Calculated results with some random noise added

Crystal & Space group & Case & Theory & Remark & Result \\
\hline
rutile stannic oxide & - & Zn_Sn-F_O & approximate HSE06 & - & transition level above valence band (+1/0) 1.04 eV \\
quartz (silicon dioxide) & P3₂21, No. 154 & C_Si-C_Si & approximate HSE06 & the host may rearrange around C_Si–C_Si(-2); some electrons of C_Si–C_Si(-2) may be the host's own; some electrons of C_Si(-2) may be the host's own; the host may rearrange around C_Si(-2) & binding energy (positive if they attract) (Fermi level at the conduction band's bottom) 1.77 eV \\
wurtzite aluminum nitride & P6₃mc, No. 186 & migration of the titanium interstitial, q=+2, unpaired electrons: 2 & approximate r²SCAN & r2SCAN's barrier changed by +0.32 eV from the smaller supercell to the larger, so it may not be converged in the cell's size; The lowest form's or the saddle's largest moves, in the smaller cell and then in HSE06, add up to over 0.8 Å, so HSE06's value is less sure & migration barrier (within the (0 0 1) plane) 2.2 eV \\
bixbyite scandium(III) oxide & Ia3̄, No. 206 & migration of the gallium interstitial, q=+3 & approximate r²SCAN & - & migration barrier (in all three dimensions) 1.89 eV \\